Approximate values from a learned model for possibly hypothetical materials.

According to ML-DFT-r2SCAN, AuW on amorphous Al2O3 (remark: a learned potential made the glass) has a unrelaxed work of separation of 0.81 J/m².
According to ML-DFT-r2SCAN, Ti3Sb on a HfO2 substrate (remark: a learned potential made the glass) has a unrelaxed work of separation of 2.29 J/m².